As7Ir6Ni2Sb (R-3m); ML-r²SCAN; free-carrier plasma frequency: 3.98 eV
Se dissolved in Ni at 450 K; ML-r²SCAN; segregation free energy at grain boundaries (ΔF_seg): -0.94 eV
CGa3Zr3 (Fd-3m); ML-r²SCAN; modulus of rigidity (G): 83 GPa
Sm2Sn2O7 (P21); ML-r²SCAN; incompressibility: 168 GPa
InGaSb2(100) [zincblende (110)]/YN(100); ML-r²SCAN+rVV10 (remark: this method failed a lab check); work of separation: 0.59 J m⁻²
Pm-3m CsPbBr3(100) on Fm-3m CaF2(110); ML-r²SCAN+rVV10 with HSE06 band edges; valence band offset of CsPbBr3 with respect to CaF2: 5.02 eV
Ca2NiPd3Sb4 (P-4m2); ML-r²SCAN; incompressibility: 86 GPa
Ba4Be2Mg9O24 (F222), at 300 K; ML-r²SCAN+U; isotopically pure κph: 3.5 W/(m K)